Estimates, from a fitted model

For each compound: ML-estimated elastic stiffness constant C12 [GPa]; ML-estimated polycrystalline bulk modulus [gigapascals]
NaTe$_2$RhF$_{16}$ | 10.0 18
Tb$_2$Zr$_2$O$_7$ | 106 170
SrNaF$_3$ | 27.9 55
CeCo0.2V1.8 | 51 79
H$_4$SiN$_2$O (P-42$_1$m) | 22.5 27
Ba0.39Sr0.61Pb3 | 28.2 36
In$_{0.3}$Cd$_{1.7}$Ge | 38.5 56
HfNb6Ge4 | 118 180
Ba$_{0.261}$Sr$_{0.0461}$Eu$_{0.692}$Ti$_{1.01}$O$_{2.95}$ (Pm-3m) | 110 180
Sn$_{0.1}$Al$_{0.9}$O$_2$ | 142 200
Cu$_3$CaNb$_2$O$_9$ | 84 100
ZnPtO3 | 164 190
Ta0.9614Ga2As0.0196 | 94 130
BaY6Hf3S16 | 53 76
Ru$_{0.81}$Rh$_{0.19}$ | 188 300
VMoBr (Im-3m) | 60 65
TbFe6Pb6 | 44.6 80
Eu$_2$CCl$_2$ | 18.3 31
Mg$_3$Al$_2$Ge$_3$O$_{12}$ | 112 160
Sr3MgTa2O9 | 89 150
Ga$_4$Ag$_{17}$ | 83 100
Al3Pd1.2Pt0.8 | 98 150
Mn$_{2.43}$Fe$_{0.47}$Ca$_{0.12}$Al$_{1.98}$Te$_{0.12}$Si$_{2.88}$O$_{12}$ | 108 170
NOCr | 81 150